Output of a DFT surrogate for known or invented materials (not first-principles results):

When Ba$_{6}$AgGe (R$\bar{3}$, no. 148) is calculated with ML-r2SCAN meta-GGA, the N(E$_{F}$) with SOC is 0.69 per eV per atom. We ran ML-r2SCAN meta-GGA on BaCuIn$_{2}$Ga (I4mm, no. 107) and found that its N(E$_{F}$) with SOC is 0.405 per eV per atom. When Sr$_{14}$AuMn (R3m, no. 160) is calculated with ML-r2SCAN meta-GGA, the N(E$_{F}$) with SOC is 0.83 per eV per atom. We ran ML-r2SCAN meta-GGA on Cd$_{14}$AlSb (Amm2, no. 38) and found that its N(E$_{F}$) with SOC is 0.304 per eV per atom.